Machine-learning estimates, not calculations

With ML-predicted hybrid DFT (HSE06), we obtain for interstitial vanadium neighboring a lithium-for-gallium substitution in wurtzite GaN in P6₃mc an Eb (isolated defects minus complex) for Fermi level at the conduction band minimum of 1.99 eV.

With ML-estimated DFT (r2SCAN), we obtain for diffusion of zinc-site scandium via zinc vacancies in zinc blende ZnS (1- charge state) a migration barrier of 1.42 eV.

With estimated hybrid DFT (HSE06), we obtain for K on Zn's site next to Ti on In's site in InGaZnO4 in P2/m (an ordered alloy) (remark: shallow levels aren't counted) a charge-state transition level (+/0) referenced to the VBM of 0.49 eV.

Calculations on a vacancy–tungsten defect pair (VGa–WGa) in β-Ga₂O₃ in C2/m with ML-estimated hybrid DFT (HSE06) yield an Eb (isolated defects minus complex) for W(Ga)²⁺ + Vac(Ga)³⁻ → (W(Ga)–Vac(Ga))⁻ of 2.77 eV.

With estimated hybrid DFT (HSE06), we obtain for Lu on Hf's site next to Y on Hf's site in HfO2 in Pca21 an Eb (isolated defects minus complex) for neutral pair from neutral constituents of 0.72 eV.

Calculations on gold interstitial migration in rhombohedral YOF (1+ charge state) with estimated DFT (r2SCAN) yield a migration barrier of 1.17 eV.

Calculations on O migration by the vacancy mechanism in GaAs in F-43m (zinc-blende, on As's site, paired with a vacancy of As, charge -2) with ML-estimated DFT (r2SCAN) yield a migration barrier of 2.68 eV.

With ML-estimated hybrid DFT (HSE06), we obtain for a vacancy–antimony defect pair (VB–SbB) in h-BN (remark: shallow levels aren't counted) a charge-state transition level (-/2-) referenced to the VBM of 4.56 eV.

With ML-estimated hybrid DFT (HSE06), we obtain for a sodium–vacancy defect pair (Naᵢ–Vac(Al)) in wurtzite AlN an Eb (isolated defects minus complex) for neutral pair from neutral constituents of 5.89 eV.

Calculations on Ta on In's site next to interstitial Mn in zinc-blende InP in F-43m with surrogate hybrid DFT (HSE06) yield an Eb (isolated defects minus complex) for Fermi level in the middle of the gap of -0.07 eV.

With ML-estimated hybrid DFT (HSE06), we obtain for a gallium–arsenic defect pair (GaSi–AsC) in 4H-SiC an Eb (isolated defects minus complex) for As(C)⁺ + Ga(Si)⁻ → (As(C)–Ga(Si))⁰ of 0.56 eV.

With ML-predicted DFT (r2SCAN), we obtain for Cu migration by the interstitial mechanism in SiO2 in P3221 (α-quartz, charge +2) a migration barrier of 0.12 eV.

Calculations on a rhenium–iron defect pair (ReSi–FeSi) in beta-Si₃N₄ with estimated hybrid DFT (HSE06) (remark: shallow levels aren't counted) yield a charge-state transition level (2+/+) referenced to the VBM of 0.19 eV.

With estimated hybrid DFT (HSE06), we obtain for interstitial Be next to interstitial Li in C in Fd-3m an Eb (isolated defects minus complex) for neutral pair from neutral constituents of 1.83 eV.

Calculations on Ta migration by the interstitial mechanism in TiO2 in P42/mnm (rutile, charge +3) with surrogate DFT (r2SCAN) yield a migration barrier of 1.74 eV.

Calculations on selenium interstitial migration in θ-Al₂O₃ (2- charge state) with ML-estimated hybrid DFT (HSE06) yield a migration barrier of 1.22 eV.

Calculations on a nitrogen–germanium defect pair (NS–GeW) in 2H-WS₂ with estimated hybrid DFT (HSE06) (remark: shallow levels aren't counted) yield a charge-state transition level (2-/3-) referenced to the VBM of 1.27 eV.

With ML-hybrid DFT (HSE06), we obtain for a manganese–sulfur defect pair (Mnᵢ–S(Se)) in 2H-WSe₂ an Eb (isolated defects minus complex) for S(Se)⁰ + Mnᵢ⁺ → (S(Se)–Mnᵢ)⁺ of 0.11 eV.

With surrogate hybrid DFT (HSE06), we obtain for Ta on Hf's site next to Ta on Hf's site in HfSiO4 in I41/amd an Eb (isolated defects minus complex) for Ta(Hf)⁰ + Ta(Hf)⁺ → (Ta(Hf)–Ta(Hf))⁺ of 0.2 eV.

Calculations on nitrogen interstitial migration in rhombohedral LaAlO₃ (3- charge state) with estimated DFT (r2SCAN) yield a migration barrier of 1.66 eV.

With ML-hybrid DFT (HSE06), we obtain for a silicon–sulfur defect pair (SiLa–SO) in hexagonal La₂O₃ in P3̄m1 an Eb (isolated defects minus complex) for S(O)⁰ + Si(La)⁻ → (S(O)–Si(La))⁻ of 1.05 eV.

With estimated hybrid DFT (HSE06), we obtain for a chromium–iron defect pair (Crᵢ–Fe(Zr)) in monoclinic ZrO₂ in P2₁/c an Eb (isolated defects minus complex) for Fe(Zr)²⁻ + Crᵢ⁺ → (Fe(Zr)–Crᵢ)⁻ of 1.31 eV.

Calculations on a zinc–tin defect pair (ZnSi–SnSi) in O4 Si1 Zr1 in I4₁/amd with surrogate hybrid DFT (HSE06) (remark: shallow levels aren't counted) yield a charge-state transition level (2+/+) under the CBM of 6.44 eV.

With ML-estimated hybrid DFT (HSE06), we obtain for a nitrogen–boron defect pair (NO–BY) in cubic Y₂O₃ (remark: shallow levels aren't counted) a charge-state transition level (-/2-) referenced to the VBM of 5.31 eV.